Estimates, from a fitted model

For each compound: ML-estimated dielectric constant; ML-estimated enthalpy of formation from the elements [eV/atom]; ML-estimated T_m [K]; ML-estimated band-gap energy [eV]
Hg2C2Cl2O 8.4 -0.39 469 3.24
Nd1.99Sm0.01ZnIrO6 (P21/c) 18.4 -2.5 1778 0.82
lithium chlorate (LiClO3) 5.7 -0.78 498 8.09
intermetallic Sr2.99Sm1.01Bi3 21.3 -1.1 1626 0.22
yttrium aluminum nitride Y0.18Al0.82N 13.0 -1.6 2276 4.58
SmKGeO4 11.4 -2.8 1713 5.22
strontium nickel oxide Sr3NiO4 13.6 -2.6 2097 2.57
nickel gallium aluminum oxide NiGaAlO4 9.0 -2.5 2054 3.88
LuSr4B3O10 (Cm) 10.4 -3.2 1801 6.02
MgCa2TeO6 13.1 -2.7 2196 4.30
strontium hafnium titanium oxide SrHf0.25Ti0.75O3 170 -3.5 2244 3.29
Y4Ta2Cd4S15 18.3 -1.5 1473 1.80
Zn2Sr8GeN8 13.8 -0.75 1479 1.48
BaCuC2O6 7.3 -1.9 1166 3.03
NiC6Se3S7 5.9 0.15 572 2.16
Li1.8Na0.2MnO3 12.9 -2.1 1396 2.01
BaSr0.75Ca0.25Te2O8 11.1 -2.0 1551 3.41
ZrTiS4 (Pbcn) 80 -1.6 1420 0.88